Estimates, from a fitted model

# ML-estimated elastic constant C44 [GPa]; ML-estimated average atomic volume [Å³/atom]; ML-estimated shear modulus G [gigapascals]; ML-estimated Debye temperature [K]
Rb2AgSbBr6 | 7.7, 35, 8, 142
TmSe4As | 19.1, 26, 18, 199
Cs2Rh3 intermetallic | 5.6, 31, 11, 122
magnesium carbide (Mg2C) | 71, 13.5, 90, 795
CeRhPb5 intermetallic | 24.5, 27, 22, 146
YbGe3 (Pm-3m) | 51, 19.5, 43, 287
Te3Nb | 24.5, 27, 24, 187
TiFeAg intermetallic | 57, 15.1, 52, 330
STi3 | 72, 15.4, 60, 397
CdClF | 16.1, 18.0, 20, 239
NbTmTb | 27.4, 26, 27, 189
beryllium zinc oxide (Be0.01Zn0.99O) | 44.9, 12.0, 45, 429
Nb0.21V0.79 | 36.0, 14.8, 40, 327
hexagonal Nb0.92V0.08 intermetallic (P63/mmc, #194) | 23.1, 17.8, 36, 266
NdCo4Al8 intermetallic | 83, 14.9, 80, 517
RhZrV | 55, 16.4, 58, 312
Ni2.925Ca0.081Mg0.0138Mn0.0552B1.9Ge3O12 | 74, 9.9, 79, 595
La5Sm3Pb4 | 24.6, 33, 25, 172
Li1.8H1.2AlN2 | 45.7, 9.2, 50, 678
nickel hydride (NiH2) | 78, 5.8, 60, 589
F2 | 1.66, 15.2, 3.5, 157
CrTe12 | 16.8, 32, 15, 151
ErMoV | 30.4, 19.1, 35, 228
Fe0.2Mn0.8 | 123, 12.3, 75, 423